Surrogate-model predictions

At the ML-hybrid DFT (HSE06) level, Ga_P–Cu_In in zinc-blende indium phosphide (remark: shallow levels aren't counted) shows a (-/2-) defect level above the top of the valence band of 1.32 eV. At the ML-estimated hybrid DFT (HSE06) level, Ti_Ga–P_Ga in beta-gallium(III) oxide (remark: shallow levels aren't counted) shows a (2+/+) defect level above the top of the valence band of 3.61 eV. At the ML-predicted hybrid DFT (HSE06) level, Ni on Hf's site next to Zr on Hf's site in monoclinic HfO2 [P21/c] (remark: shallow levels aren't counted) shows a (-/2-) defect level above the top of the valence band of 1.7 eV. According to ML-predicted hybrid DFT (HSE06), Nb on Si's site next to interstitial C in alpha-quartz SiO2 [P3221] (remark: shallow levels aren't counted) has a (2-/3-) defect level above the top of the valence band of 7.56 eV. At the ML-predicted hybrid DFT (HSE06) level, C_i–Zr_Ga in zinc-blende gallium arsenide (remark: shallow levels aren't counted) shows a (0/-) defect level above the top of the valence band of 1.25 eV. According to surrogate hybrid DFT (HSE06), Se_O–In_Al in theta-aluminum oxide (remark: shallow levels aren't counted) has a (2+/+) defect level above the top of the valence band of 1.04 eV. At the ML-estimated hybrid DFT (HSE06) level, v_Si–Si_C in 4H-silicon carbide [P6_3mc] (remark: shallow levels aren't counted) shows a (-/2-) defect level above the top of the valence band of 2.34 eV. At the ML-hybrid DFT (HSE06) level, W_Al–Mo_La in rhombohedral LAO (remark: shallow levels aren't counted) shows a (6+/5+) defect level above the top of the valence band of 1.44 eV.